Approximate values: calculated results with some random noise added.

Going by approximate HSE, the conduction-band edge of In0.5Ga0.5P above that of GaAs for the interface between In0.5Ga0.5P and the GaAs(001) substrate should be 0.26 eV.
Note that the approximate r²SCAN conduction-band edge of Si0.75Ge0.25 above that of Si for the heterojunction formed by Si0.75Ge0.25 on (110)-oriented Si (remark: the alloy is an ordered stand-in) is about 0.0 eV.
The approximate HSE functional places the conduction-band edge of Al0.25Ga0.75N above that of GaN for the interface of Al0.25Ga0.75N on GaN(0001) at about 0.39 eV.
When the interface between In0.5Al0.5As and the In0.5Ga0.5As(001) substrate is treated with approximate r²SCAN, the conduction-band edge of In0.5Al0.5As above that of In0.5Ga0.5As is about 0.78 eV.
What does approximate r²SCAN give for the conduction-band edge of Si0.5Ge0.5 above that of Si of the heterojunction formed by Si0.5Ge0.5 on (110)-oriented Si (remark: the alloy is an ordered stand-in)? -0.1 eV.
Going by approximate r²SCAN, the conduction-band edge of Ge above that of Si for the interface between Ge and the Si(001) substrate should be 0.26 eV.
Estimated conduction-band edge of In0.5Al0.5As above that of In0.5Ga0.5As for the interface between In0.5Al0.5As and the In0.5Ga0.5As(001) substrate (approximate HSE): about 0.63 eV.
The approximate HSE conduction-band edge of In0.5Ga0.5P above that of GaAs for the interface between In0.5Ga0.5P and the GaAs(001) substrate is 0.0 eV.
Q: What is the approximate HSE conduction-band edge of Si0.5Ge0.5 above that of Si for the heterojunction formed by Si0.5Ge0.5 on (110)-oriented Si (remark: the alloy is an ordered stand-in)? A: -0.02 eV.
Approximate HSE | the heterojunction formed by Si0.5Ge0.5 on (110)-oriented Si (remark: the alloy is an ordered stand-in) | conduction-band edge of Si0.5Ge0.5 above that of Si | -0.05 eV
In the approximate r²SCAN description of the interface between In0.5Ga0.5As and the InP(001) substrate, the conduction-band edge of In0.5Ga0.5As above that of InP is about -0.5 eV.
Our approximate r²SCAN estimate of the conduction-band edge of Si0.75Ge0.25 above that of Si for the heterojunction formed by Si0.75Ge0.25 on (110)-oriented Si (remark: the alloy is an ordered stand-in) is 0.03 eV.
For the interface between In0.5Ga0.5P and the GaAs(001) substrate, the conduction-band edge of In0.5Ga0.5P above that of GaAs expected from approximate HSE is 0.18 eV.
